Estimates for ideal, clean interfaces

Q: What does ML-predicted r2SCAN+rVV10 give for HoRh(111) on a TaO$_2$(100) substrate?
A: The work of interfacial separation is 2.2 J/m².

Task: estimate the ML-predicted r2SCAN+rVV10 result for NbIr(110) on a La$_2$BiO$_2$(103) substrate.
Answer: work of interfacial separation 2.27 J/m²

Task: estimate the ML-predicted r2SCAN+rVV10 result for Sn(110) on an IrSi(010) substrate.
Answer: work of interfacial separation 2.26 J/m²

Task: estimate the ML-predicted r2SCAN+rVV10 result for P63/mmc Tc(0001) on I4/m Zr5Te4(110).
Answer: work of interfacial separation 2.18 J/m²

Q: What does ML-predicted r2SCAN+rVV10 give for YSe(100) on an Ag(111) substrate?
A: The work of interfacial separation is 1.24 J/m².

Q: What does ML-predicted r2SCAN+rVV10 give for LiBr(100) on a PtP$_2$(100) substrate?
A: The work of interfacial separation is 0.53 J/m².

Task: estimate the ML-predicted r2SCAN+rVV10 result for PtCoO$_2$(0001) on a Pd$_4$S(110) substrate.
Answer: work of interfacial separation 4.61 J/m²

Task: estimate the ML-predicted r2SCAN+rVV10 result for P-62m Pd2Si(0001) on Pmc21 InGaN2(010) [wurtzite (10-10)] (remark: this method failed a lab check: work of separation).
Answer: work of interfacial separation 2.71 J/m²